Estimates, from a fitted model

For each compound: ML-estimated band-gap energy [eV]; ML-estimated formation enthalpy [eV/atom]; ML-estimated volume per atom [Å³]
TeS2: 1.82 0.00 26.2
NaCa2Ga(TiN2)4: 1.93 -1.37 12.40
Cl3P0.92Cr0.08: 3.01 -0.84 28.3
Ba0.3Sr1.7CdB6O12: 4.64 -2.75 11.48
Sr3F2.7Cl0.3BiS3: 1.90 -2.59 21.6
N0.95O0.05: 6.36 0.24 17.24
PbH12C2I4N6 (P-1): 2.55 -0.20 15.77
K2In3AgS5.49Se0.51: 2.22 -0.92 26.6
Rb0.7K0.3HgSbSe3: 1.71 -0.57 30.5
Ca2MgGe2O7 (P-421m): 5.48 -2.73 13.58
ZrLa2SnO7: 4.50 -3.37 13.96
BaRh0.8Pt0.2F6: 2.13 -2.66 14.35
KEu2Cr4ClO10: 1.30 -2.62 12.64
In0.64Ga0.36As (F-43m): 0.62 -0.32 25.9
Y25CoO39: 4.43 -3.85 14.58
Y0.05Zn2Bi0.95PO6: 3.33 -2.00 12.44